Estimates, from a fitted model

For each compound: ML-estimated thermal expansion coefficient [10⁻⁶/K]; ML-estimated highest zone-center phonon frequency [cm⁻¹]
Zr0.2Cd0.8: 16.9, 186
Te3Tm2: 11.9, 158
Ca4O9Ta2: 10.7, 802
Ho2Se7Si2: 10.2, 481
YbHg3B2: 16.3, 494
GeO4Te: 11.7, 857
HoIr2O7Sc: 6.1, 722
LiAl0.79Zn0.21: 25.8, 407